Surrogate-model predictions for materials that may not exist:

compound, symmetry, system, theory, remark, result
chromium in palladium at 800 K, -, -, ML-r2SCAN, -, free energy of segregation to grain boundaries -0.05 eV
"AlN/InAlN (In fraction 0.1875) heterojunction, coherently strained to (0001)-oriented In0.0625Ga0.9375N", -, -, ML-HSE06+SOC, this method failed a lab check, electron barrier from the first layer into the second -1.04 eV
YTi7Si8O28, #1, -, ML-r2SCAN+U, -, shear modulus 65 GPa
Ta2Fe9Ag, #123, -, ML-r2SCAN, -, plasma frequency 3.31 eV
"SiGe (Ge fraction 0.40625)/HgZnS (Hg fraction 0.375) heterojunction, coherently strained to (110)-oriented Si", -, -, ML-HSE06+SOC, this method failed a lab check, electron barrier from the first layer into the second -0.39 eV
Sr2Zn3GaSn4, #115, -, ML-r2SCAN, -, predicted band gap 0.00 eV
melt-quenched amorphous As–Se (6 at.% As and 94 at.% Se), -, -, ML-r2SCAN+D3, a learned potential made the glass, predicted gap without tail states 1.64 eV
ZnSe2O5, Pbcn, N on O's site, ML-HSE06, further charges may be stable, transition level above valence band (0/-1) 1.14 eV
amorphous B78Si10Zr12, -, -, ML-r2SCAN, a learned potential made the glass; the modulus is about 15% above a fully relaxed glass's, Young's modulus 203 GPa
TiRh3Ni, #221, -, ML-r2SCAN, -, phonon-limited resistivity at 300 K 13.5 μΩ cm
GaVMoO7(010) slab, #2, from the bulk band edges, ML-r2SCAN+U, -, ionization energy 8.26 eV
Cr, #166, Mn in dilute solid solution, ML-r2SCAN+rVV10, -, heat of solution from its element 0.34 eV
TaNb6PdSe, #147, -, ML-r2SCAN, -, predicted band gap 0.00 eV
I4/mmm Y2BiO2(103) on I4/mmm Bi2O2Te(112), -, -, ML-r2SCAN+rVV10 with HSE06 band edges, this method failed a lab check, electron barrier -0.50 eV
Ta2C in contact with BAs(001), -, -, ML-r2SCAN with HSE06 band edges, this method failed a lab check, electron barrier 1.06 eV
Ba2Zr3S8, #12, -, ML-r2SCAN+rVV10, without LO-TO splitting, highest zone-center phonon frequency 348 cm-1
CeTi3Pt13, #121, -, ML-r2SCAN+rVV10, -, shear modulus 91 GPa
Ba3Pt8Ga, #160, -, ML-r2SCAN, -, predicted band gap 0.00 eV
Co2O3(10-1) slab, #12, -, ML-r2SCAN, -, surface energy 0.99 J/m2
"amorphous SiO2/HfO2 with a mixed-oxide dipole layer (50% Ga, 50% Ra)", -, -, ML-r2SCAN, a learned potential made the glass; this method failed a lab check; the HfO2 is largely crystalline, threshold shift -0.662 V
melt-quenched amorphous Ta0.56Y0.39Ti0.05Ox, -, -, ML-r2SCAN, a learned potential made the glass, static dielectric constant 19.4
Zr5Ge4(103) slab, #92, -, ML-r2SCAN, -, surface energy 1.83 J/m2
Mg10Cd5P6I12, C2, -, ML-r2SCAN+rVV10, -, mean electron effective mass 0.28 m_e
amorphous Al75As25 oxide, -, -, an ML model of a learned potential, -, density 3.25 g/cm³
MnCrHfO7, #147, -, "ML-r2SCAN, quasi-harmonic to first order", -, mean linear thermal expansion at 300 K by r2SCAN 9.8 10⁻⁶/K
RbSbO3, #57, -, ML-r2SCAN, -, mean electron effective mass 0.44 m_e
ordered Bi2Te1.5S1.5, #8, -, ML-r2SCAN+rVV10, without LO-TO splitting, highest zone-center phonon frequency 234 cm-1
Zn(0001) on top of rutile-structured SiO2(110), -, -, ML-r2SCAN+rVV10 with HSE06 band edges, -, electron barrier 2.50 eV
Mo2AgC, P63/mmc, "neutral C vacancy, C-rich", ML-r2SCAN, -, formation energy 1.57 eV
amorphous Sn43W31Sr21In5 oxide, -, -, ML-r2SCAN+rVV10, a learned potential made the glass, density 6.12 g/cm³
Ta(110) on top of V-terminated SrVO3(001), -, -, ML-r2SCAN+rVV10, this method failed a lab check, work of separation 3.90 J/m²
Sn(100) on LiGaO2(010) (β-NaFeO2 structure), -, -, ML-r2SCAN+rVV10 with HSE06 band edges, -, electron barrier 1.43 eV